compound  symmetry  method  F_vib(50 K) [meV atom⁻¹]
triclinic AlAgS2  P-1  ML-r2SCAN+rVV10  41.4